ML estimates for materials that may not exist:

We ran ML-r2SCAN+rVV10 with HSE06 band edges on Mo(110) on SrO(110) (rock salt structure) and found that its Schottky barrier Φn is 0.91 eV.